{"compound": "MoNSeO7", "space_group": "P21/c", "system": "temperature: 300", "method": "ML-r2SCAN meta-GGA", "κL (avg., isotopically pure, 300 K, r2SCAN-BTE) [W/mK]": 1.05}
{"compound": "Ca4GeSi", "space_group": "R-3m", "system": "at 300 K", "method": "ML-r2SCAN meta-GGA", "isotope-pure lattice thermal conductivity (LTC) [W/mK]": 5.3}
{"compound": "Ac2Mn2O7", "space_group": "P2_1", "system": "T = 300 K", "method": "ML-r2SCAN meta-GGA", "isotope-pure lattice thermal conductivity (LTC) [W/mK]": 2.42}
{"compound": "HfO3", "space_group": "P-1", "method": "ML-r2SCAN+rVV10", "κL (avg., isotopically pure, 300 K, r2SCAN-BTE) [W/mK]": 9.3}
{"compound": "Na4Sr2MgSi2N6", "space_group": "C2/m", "system": "T = 300 K", "method": "ML-r2SCAN meta-GGA", "isotope-pure lattice thermal conductivity (LTC) [W/mK]": 4.0}
{"compound": "MnGeN2", "space_group": "Pna21", "system": "at 300 K", "method": "ML-r2SCAN meta-GGA", "isotope-pure lattice thermal conductivity (LTC) [W/mK]": 48}
{"compound": "MoN2H2", "space_group": "R3m", "system": "T = 300 K", "method": "ML-r2SCAN meta-GGA", "isotope-pure lattice thermal conductivity (LTC) [W/mK]": 72}
{"compound": "Sr2AgGe3Mo2O14", "space_group": "Cmmm", "system": "temperature: 300", "method": "ML-r2SCAN meta-GGA", "κL (avg., isotopically pure, 300 K, r2SCAN-BTE) [W/mK]": 5.2}